Estimates, from a fitted model

# ML-estimated melting point [K]; ML-estimated thermal conductivity [W m⁻¹ K⁻¹]; ML-estimated highest optical phonon frequency [wavenumbers]; ML-estimated mean atomic volume [Å^3]; ML-estimated elastic modulus [GPa]
La2Pd3O5, 1864 6.1 605 14.18 133
Na3BiSe3 (No. 198), 963 0.65 203 26.0 33.6
Mo2C0.8As0.2, 2292 15.2 620 12.71 327
Ge13S, 861 7.7 335 21.6 94
SrPt3, 1951 27.8 191 18.52 158
Rb3TbI6, 933 0.51 149 47.9 13.2
Zn2Ni3, 1317 70 279 11.95 165
LaCu1.25As0.08P1.92, 1486 5.5 338 18.83 124